ML-r²SCAN+rVV10 predicts that amorphous 69.6Al2O3·26.1HfO2·4.3Y2O3 (remark: a learned potential made the glass) has a material density of 4.5 g/cc.
ML-r²SCAN+rVV10 predicts that amorphous Sr51Ge49 oxide (remark: a learned potential made the glass) has a material density of 4.5 g/cc.
ML-r²SCAN+rVV10 predicts that amorphous Al45Ni34Hf17Si4 oxide (remark: a learned potential made the glass) has a material density of 5.3 g/cc.
ML-r²SCAN+rVV10 predicts that amorphous 75.3SiO2·21.6TeO2·3.1Nb2O5 (remark: a learned potential made the glass) has a material density of 3.1 g/cc.
ML-r²SCAN predicts that amorphous Fe54Au11B35 (remark: a learned potential made the glass) has a material density of 8.8 g/cc.
ML-r²SCAN+rVV10 predicts that amorphous Zn64W25Ge11 oxide (remark: a learned potential made the glass) has a material density of 5.8 g/cc.
ML-r²SCAN+rVV10 gives amorphous W6Si17Se66S11 (remark: a learned potential made the glass) a material density of 3.7 g/cc.
ML-r²SCAN+rVV10 predicts that amorphous Ti0.51La0.24B0.25O1.088N0.444 (remark: a learned potential made the glass) has a material density of 4.5 g/cc.
ML-r²SCAN+rVV10 predicts that amorphous 32.1Li2O·57.1ZrO2·10.7Ta2O5 (remark: a learned potential made the glass) has a material density of 5.2 g/cc.
ML-r²SCAN predicts that amorphous Ni80Ta20 (remark: a learned potential made the glass) has a material density of 11.6 g/cc.
ML-r²SCAN+rVV10 predicts that amorphous 65Ta2O5·21Ga2O3·14La2O3 (remark: a learned potential made the glass) has a material density of 7.1 g/cc.
ML-r²SCAN+rVV10 gives amorphous 82.8ZrO2·7.5Y2O3·9.7MgO (remark: a learned potential made the glass) a material density of 5.3 g/cc.